Estimates for ideal, clean interfaces

film of P4₂/mnm MoO₂(001) on R3̄m SrZrN₂(101̄4) / ML-predicted r2SCAN+rVV10 (remark: this method failed a lab check: work of separation) / work of separation 1.8 J/m²
film of Fd3̄m LuIr₂(100) on R3̄ SbI₃(101̄1) / ML-predicted r2SCAN+rVV10 (remark: this method failed a lab check: work of separation) / work of separation 1.72 J/m²
film of Fm3̄m Co(110) on Pm3̄m Sc₃InN(110) / ML-predicted r2SCAN+rVV10 / work of separation 3.25 J/m²
film of Cmcm YSi(111) on Pm3̄m SmRh(100) / ML-predicted r2SCAN+rVV10 / work of separation 3.44 J/m²